Surrogate-model predictions

Compound & Space group & Case & Theory & Result \\
\hline
monoclinic HfO2 & - & Al on Hf's site next to Lu on Hf's site & ML-predicted HSE06 & binding energy of the complex formed via Al_Hf(0) + Lu_Hf(0) → Al_Hf–Lu_Hf(0) 1.52 eV \\
monoclinic Ga2O3 & - & Ca-on-Ga substitution and a single Mo atom replacing Ga side by side & estimated HSE06 & binding energy associated with Ca_Ga(-1) + Mo_Ga(+3) → Ca_Ga–Mo_Ga(+2) 1.31 eV \\
wurtzite ZnO & - & first-neighbour pair formed by Se substituting for O and the Lu_Zn substitutional defect & ML-HSE06 & charge-neutral pair binding energy -0.15 eV \\
bixbyite Y2O3 & - & Sn_Y-Sn_Y pair & estimated HSE06 & complex binding energy, Sn_Y(-2) + Sn_Y(-1) → Sn_Y–Sn_Y(-3) -0.09 eV \\
HfZrO4 & Pc & Sr substituting for Hf with interstitial Zr as its nearest neighbour, an ordered alloy & surrogate HSE06 & binding energy (positive if they attract) (Sr_Hf(-2) + Zr_i(+1) → Sr_Hf–Zr_i(-1)) 0.8 eV \\
hexagonal BN & - & complex of As at a N site and an extra, interstitial B atom & ML-HSE06 & binding energy (Fermi level at the valence band's top) 0.27 eV \\
wurtzite AlN & P63mc & Cl on N's site next to interstitial N & surrogate HSE06 & charge-conserving binding energy for Cl_N(+1) + N_i(-3) → Cl_N–N_i(-2) 3.02 eV \\
cubic BAs & F-43m & complex of a single Zn atom replacing B and Li at a site normally held by B at nearest-neighbour separation & surrogate HSE06 & binding energy (positive if they attract) (Li_B(0) + Zn_B(+1) → Li_B–Zn_B(+1)) 0.59 eV \\